junction between KNb0.25Sb0.75O3 and PbHf0.5Ge0.5O3 on SrTiO3(001) by an ML model of a dielectric-dependent hybrid + spin-orbit coupling (remark: this method failed a lab check) => hole barrier from the first layer into the second -1.50 eV
CdK6O4 (P63mc, hexagonal) by ML-r2SCAN+rVV10 => predicted band gap 2.03 eV